Machine-learning estimates, not calculations

compound & symmetry & case & method & remark & result \\
\hline
Y2O3 & - & Cu interstitial carrying total charge +2, bixbyite & ML-predicted HSE06 & - & hopping barrier for long-range diffusion 0.98 eV \\
zinc-blende SiGe & F-43m & Bi occupying one Ge site and Au at a site normally held by Ge side by side, an ordered alloy & ML-predicted HSE06 & shallow levels aren't counted & 0/-1 thermodynamic level (from VBM) 0.7 eV \\